Estimates for ideal, clean interfaces

surrogate r2SCAN+rVV10 run on Fddd TiSi2(010) on F-43m CdS(100) (remark: this method failed a lab check: work of separation) finished: interface separation energy = 1.35 J m⁻²
surrogate r2SCAN+rVV10 run on LaGa2(0001) [P6/mmm]/potassium(111) [Im-3m] interface finished: interface separation energy = 1.26 J m⁻²